Estimates, from a fitted model

# ML-estimated electrical resistivity [μΩ cm]; ML-estimated Debye temperature θ_D [kelvins]; ML-estimated coefficient of thermal expansion [ppm/°C]
Zr4Cu2O | 154 281 10
GeLuV | 159 291 11
SmNiSb3 | 76 243 13
CuEuRb | 49.7 120 33
Ru4Ir2O | 19.7 417 6.6
EuIrSn | 154 199 12
Co2CuSe4 | 272 254 12
Ti2P0.22As0.78Si | 72 499 10
P63/mmc Ni2SiN | 31.3 439 11
Yb2SnPt2 | 29.6 192 13
Dy2CdGe2 | 63 291 13
Mo2Al2C | 89 449 8
Cd2Au | 7.6 166 21
PrSiNi2B2 | 47.2 466 10
NdAs12Ru4 (Im-3, cubic) | 539 352 9
NiC2 | 53 635 9
ZrAsPt | 319 265 11
Ba3Sr4NbAl4Co2 | 116 174 18
ScNi2O2C | 62 450 10
NdCoSn4 | 61 259 15
La3CuSn4Pt3 | 104 229 13
NiC12 | 28.7 943 5.7
BaCdSn | 139 197 18
Mn1.95Zn0.05P (P-62m, hexagonal) | 232 458 17
Ir0.8924Ru0.0776Te2 | 196 213 11
EuMn2Ge1.85Si0.15 | 193 320 16
Sc6AgSi2 | 101 379 12
Ru8Au | 12.6 461 7.3
Y12TmOs4 | 130 219 11
Zn11Pt2 | 20.5 301 18
Er2Fe2Ag2Sn3 | 137 252 15
Nb2InN | 61 368 9